Source of all values: a machine-learned model estimating the named method's output, not calculations or measurements. Some random noise has been added.

Based on ML-predicted r²SCAN, the relaxed adhesion energy (work per area to split the interface, minimized over which surface keeps the impurity) for the interface between Ag (001) and Ti-terminated Ti5Si3 (0001) (Mn5Si3 structure) containing C at 10.5 atoms per nm² (remark: not checked against measurements) is estimated at 0.9 J/m².
This section concerns In (101) bonded to VC (110) (rock salt structure) with 8.3 atoms of Mg per square nanometre in between (remark: not checked against measurements), whose relaxed film-substrate work of separation in ML-predicted r²SCAN is 1.2 J/m².
ML-predicted r²SCAN segregation energy per dopant atom for one N atom in place of a host Ge atom at the interface between Hf5Si3 (Mn5Si3 type) and Ge (110) (remark: an idealized interface): about -4.6 eV.
In the ML-predicted HSE06 description of Ni on Si's site next to Pt on Si's site in 3C-SiC (F-43m), the binding energy Eb (neutral defects, energy released on pairing) is 1.1 eV.
